Estimated by a model fitted to DFT

{"formula": "cubic CdS(100)/tetragonal CdSnAs2(100) interface", "xc": "ML-r2SCAN+rVV10", "work per unit area to separate the interface into two free surfaces [J/m^2]": 0.95}